Ti3Pd2 (I4/mmm) by ML-DFT (r2SCAN) → elastic constant (C12) 123 GPa
Y2Rh4Ga5 (Fmmm) by ML-DFT (r2SCAN) → width of hyperbolic range 0.000 eV
YNi₂Pt (Pmn2₁) by ML-DFT (r2SCAN) → cohesive energy 5.37 eV/atom
Ni₅GeO₄(YO₃)₂ (P1) by ML-r²SCAN+U → distance to the next valence band of its spin 0.092 eV
Ag2MgSnSe4 (I-42m) by ML-r²SCAN+rVV10 and r²SCAN → hole polaron mass 0.75 m_e
Sn₈IrPt₂ (P6̄2m) by ML-DFT (r2SCAN) → longitudinal sound speed 3.69 km/s
LiHf3Zr6CuTc16 (P3m1) by ML-DFT (r2SCAN) → states at Fermi level 0.88 per eV per atom
Ir(001) on B-ended ZrB2(0001) (aluminium diboride structure) by ML-r²SCAN+rVV10 (remark: this method failed a lab check) → contact angle 51 degrees
Y6Cd23Sn (Fm-3m) by ML-DFT (r2SCAN) → reflectance (450 nm) 61.1 %
Ti₃Ni₁₆Sb₂As₂P₆ (P4₂/mnm) by ML-DFT (r2SCAN) → zero point energy 39.2 meV/atom
Zr₄SnGeC₂ (P6̄m2) by ML-DFT (r2SCAN) → elastic constant (C44) 100.0 GPa
BaMgBiI (R3̄m), T = 300 K by ML-r²SCAN+rVV10 → lattice thermal diffusivity 2.03 mm²/s